orthorhombic TcP<sub>3</sub>(100) grown on cubic MgO(100), coincidence cell 2 | ML-r2SCAN+rVV10 (remark: this method failed a lab check) | work of separation 0.5 J/m²
rhombohedral NaNO<sub>3</sub>(11-20) grown on cubic RbF(100) | ML-r2SCAN+rVV10 (remark: this method failed a lab check) | work of separation 0.3 J/m²
cubic InP(111)B grown on cubic ZnSe(110) | ML-r2SCAN+rVV10 (remark: this method failed a lab check) | work of separation 0.7 J/m²
cubic PtP<sub>2</sub>(110) grown on hexagonal Ho(0001) | ML-r2SCAN+rVV10 (remark: this method failed a lab check) | work of separation 3.8 J/m²
cubic HfN(100) grown on cubic BeS(100) | ML-r2SCAN+rVV10 (remark: this method failed a lab check) | work of separation 1.6 J/m²
tetragonal ZnAl<sub>2</sub>Se<sub>4</sub>(100) grown on cubic Mo<sub>3</sub>Ga(100) | ML-r2SCAN+rVV10 (remark: this method failed a lab check) | work of separation 1.9 J/m²
cubic Cr(100) grown on cubic Ge(100) | ML-r2SCAN+rVV10 (remark: this method failed a lab check) | work of separation 2.5 J/m²
tetragonal HgCdTe<sub>2</sub>(100) [zincblende (110)] grown on rhombohedral MgB<sub>9</sub>N(0001) | ML-r2SCAN+rVV10 (remark: this method failed a lab check) | work of separation 1.3 J/m²